Estimated by a model fitted to DFT

ML-HSE06 gives Ti substituting for Si and In on the C sublattice side by side in 4H-SiC (space group P63mc) a binding energy (positive if they attract) (In_C(+2) + Ti_Si(0) → In_C–Ti_Si(+2)) of 0.85 eV.

estimated HSE06 predicts that I on O's site next to interstitial K in monoclinic HfO2 has a fixed-charge binding energy (q = +8) of -1.14 eV.